Machine-learning estimates, not calculations

Ti at a site normally held by Si with the Ga-on-Si substitution as its nearest neighbour in diamond cubic Si (Fd-3m) was studied in estimated HSE06 (remark: shallow levels aren't counted), where its ε(0/-1) referenced to the valence band edge equals 0.32 eV.

The As_F-Na_Ca pair in CaF2 (Fm-3m) was studied in estimated HSE06 (remark: shallow levels aren't counted), where its thermodynamic charge transition level (-1/-2) from the valence band equals 5.55 eV.

Within ML-predicted HSE06, K on Ti's site next to Zn on Ti's site in rutile TiO2 (remark: shallow levels aren't counted) is found to have a position of the 0/-1 level above the VBM of 0.65 eV.

Within estimated HSE06, the nearest-neighbour pair of the P_O substitutional defect and the Li_i defect in hexagonal La2O3 (remark: shallow levels aren't counted) is found to have a E(+4/+2) − E_VBM of 2.27 eV.

Sr on Y's site next to Ta on Y's site in bixbyite Y2O3 was studied in ML-estimated HSE06 (remark: shallow levels aren't counted), where its thermodynamic charge transition level (+2/+1) from the valence band equals 0.17 eV.

A C atom occupying a B site paired with a F atom occupying a N site in hexagonal BN was studied in ML-HSE06 (remark: shallow levels aren't counted), where its transition level above valence band (+3/+2) equals 0.72 eV.

Be on Al's site next to interstitial N in wurtzite AlN was studied in ML-predicted HSE06 (remark: shallow levels aren't counted), where its transition level above valence band (+1/0) equals 1.36 eV.

Within ML-HSE06, the nearest-neighbour pair of Y at a site normally held by Zr and a vacant Zr site in monoclinic ZrO2 (remark: shallow levels aren't counted) is found to have a location of ε(-3/-5) above the valence band edge of 2.29 eV.

A complex of calcium at a hafnium site and silicon replacing a hafnium atom in Hf0.5Zr0.5O2 in hafnia's polar orthorhombic form, with Hf and Zr in alternate (001) planes was studied in ML-HSE06 (remark: shallow levels aren't counted), where its transition level above valence band (0/-2) equals 1.5 eV.

Within ML-estimated HSE06, Fe occupying one B site directly beside As occupying one B site in zinc-blende BAs (remark: shallow levels aren't counted) is found to have a thermodynamic 0/-1 level above the valence band of 1.64 eV.

B on Be's site next to Lu on Be's site in wurtzite BeO was studied in ML-HSE06 (remark: shallow levels aren't counted), where its energy of the -2/-3 transition above the valence band top equals 8.27 eV.

Within ML-HSE06, a P_S substitution paired with a Se atom occupying a S site in 2H-WS2 (remark: shallow levels aren't counted) is found to have a 0/-1 ionization level above the VBM of 0.13 eV.

One Pt atom in place of a host C atom paired with an interstitial H atom at nearest-neighbour distance in 4H-SiC was studied in estimated HSE06 (remark: shallow levels aren't counted), where its E(-1/-2) − E_VBM equals 2.9 eV.

Copper on the hafnium site next to oxygen at a silicon site in HfSiO4 (I41/amd) was studied in estimated HSE06 (remark: shallow levels aren't counted), where its E(-4/-5) − E_VBM equals 5.38 eV.

The Sb_Si substitutional defect directly beside the Mn_i defect in zinc-blende SiGe (F-43m) (an ordered alloy) was studied in ML-estimated HSE06 (remark: shallow levels aren't counted), where its transition level above valence band (+1/0) equals 0.91 eV.

Within ML-estimated HSE06, nitrogen replacing an oxygen atom next to interstitial fluorine in ceria (CeO2) (remark: shallow levels aren't counted) is found to have a transition level above valence band (0/-2) of 2.06 eV.